| Formula | Symmetry | System | Theory | Remark | Result |
|---|---|---|---|---|---|
| ZnIn$_{2}$Se$_{2}$S$_{2}$ | P1, No. 1 | Li at the Zn position, growth conditions most conducive to defect formation | ML-r2SCAN+rVV10 with HSE06 band edges | further charges may be stable | formation energy with Fermi level in mid gap 0.50 eV |
| Mg$_{2}$ZnN | I422, No. 97 | Zn vacancy (Va$_\text{Zn}$) diffusion, path: the easiest | ML-r2SCAN on a learned potential's paths | - | migration barrier 0.65 eV |
| single-layer ZrS$_{2}$ supported on Rh(111) | - | - | ML-r2SCAN+rVV10 | - | unrelaxed work of separation 1.92 J/m² |
| NiTe$_{5}$ | C2/m, No. 12 | - | ML-r2SCAN+rVV10 | - | estimated band gap 0.00 eV |
| amorphous La83Al17 oxynitride with 50% N | - | - | ML-r2SCAN+rVV10 | a learned potential made the glass | Young's modulus 74 GPa |
| Rb3TlPbAu2F14 | I4/mmm | - | ML-r2SCAN | without LO-TO splitting | highest zone-center phonon 554 cm-1 |
| B-doped Ni at 600 K | - | - | ML-r2SCAN | - | free energy of segregation to grain boundaries -1.62 eV |
| crystalline VWN$_{2}$/a-ZrO$_{2}$ interface, interfacial oxygen 2 nm⁻² | - | - | ML-r2SCAN | a learned potential made the glass; this method failed a lab check | effective work function 4.17 eV |
| Hf | P6$_{3}$/mmc, No. 194 | isolated Rh solute atom | ML-r2SCAN | - | heat of solution from its element -0.20 eV |
| CeCo₂Sn₃P₂Ru₂ | P3m1 | - | ML-r2SCAN | - | bulk modulus 128 GPa |
| SrCa$_{2}$Ga$_{6}$Te$_{12}$ | P$\bar{1}$, No. 2 | - | ML-r2SCAN+rVV10 | without LO-TO splitting | highest zone-center phonon 252 cm-1 |
| GdPa8AlGa2Se7 | I4/mmm | - | ML-r2SCAN | - | estimated band gap 0.00 eV |